Values estimated by a neural network for known or invented materials (not simulated directly)

When Ti2B3 in Cmcm is calculated with ML-DFT-r2SCAN, the Debye temperature is 1036 K.
We ran ML-DFT-r2SCAN on Mn4Fe3S7 in P-1 and found that its Debye temperature is 310 K.
When SrLa4Ni4 in I4/m is calculated with ML-DFT-r2SCAN, the Debye temperature is 161 K.
We ran ML-DFT-r2SCAN on La4Nb12Al9Zn2Ir3 in I422 and found that its Debye temperature is 358 K.
We ran ML-DFT-r2SCAN on DyPtGe2 in Immm and found that its Debye temperature is 290 K.
We ran ML-DFT-r2SCAN on Sc2AsP in P6_3/mmc and found that its Debye temperature is 482 K.
We ran ML-r²SCAN+rVV10 on Ba2GaGeAs in P2_1/m and found that its Debye temperature is 189 K.
When Mg3SrZn8 in P3m1 is calculated with ML-DFT-r2SCAN, the Debye temperature is 327 K.
When Rb3GaS2 in Immm is calculated with ML-DFT-r2SCAN, the Debye temperature is 168 K.
We ran ML-DFT-r2SCAN on Sr6As9IrRu2 in Pmc2_1 and found that its Debye temperature is 252 K.
We ran ML-DFT-r2SCAN on Na3Sc3Ga2TcSn4 in F-43m and found that its Debye temperature is 270 K.
We ran ML-DFT-r2SCAN on La2Al in I4/mmm and found that its Debye temperature is 214 K.
We ran ML-DFT-r2SCAN on LaScMg2 in P3m1 and found that its Debye temperature is 270 K.
When Cr2FeB3Pd6Rh6 in P31m is calculated with ML-DFT-r2SCAN, the Debye temperature is 388 K.
When Si2ZnSn in I4_1/amd is calculated with ML-DFT-r2SCAN, the Debye temperature is 327 K.
We ran ML-DFT-r2SCAN on LaMgPtIn in P-3m1 and found that its Debye temperature is 208 K.
When ScCuSn in P63/mmc is calculated with ML-DFT-r2SCAN, the Debye temperature is 344 K.
When SrMgPt2In in I-4m2 is calculated with ML-DFT-r2SCAN, the Debye temperature is 205 K.
When Ba3Zn13Rh3Au6 in P4/mmm is calculated with ML-DFT-r2SCAN, the Debye temperature is 191 K.
When Y3NPo3 in P21/c is calculated with ML-r²SCAN+rVV10, the Debye temperature is 182 K.
We ran ML-DFT-r2SCAN on Mg8FeCu2 in C2/m and found that its Debye temperature is 371 K.
When GaMoO4F in P4/nmm is calculated with ML-DFT-r2SCAN, the Debye temperature is 480 K.
When Sr2ZnAsN in P4/mmm is calculated with ML-DFT-r2SCAN, the Debye temperature is 342 K.
We ran ML-DFT-r2SCAN on La6Y3Sc3In4Ru2Au3 in Pm and found that its Debye temperature is 201 K.
We ran ML-DFT-r2SCAN on W2CrP2 in P4/mbm and found that its Debye temperature is 437 K.
We ran ML-DFT-r2SCAN on Ag2Bi2TiS6 in P-31m and found that its Debye temperature is 207 K.
When Y2Sc2Hf2O in I4/mmm is calculated with ML-DFT-r2SCAN, the Debye temperature is 306 K.
When Al10Zn9Pd6Rh10 in P-4m2 is calculated with ML-DFT-r2SCAN, the Debye temperature is 397 K.
When S4ZnAlN2 in P-6m2 is calculated with ML-DFT-r2SCAN, the Debye temperature is 353 K.
We ran ML-r²SCAN+rVV10 on Pd3InAl8 in R-3 and found that its Debye temperature is 394 K.
We ran ML-r²SCAN+rVV10 on Cu6MnSn2 in P-62m and found that its Debye temperature is 283 K.
We ran ML-DFT-r2SCAN on Zr6CoZn in I4/mmm and found that its Debye temperature is 315 K.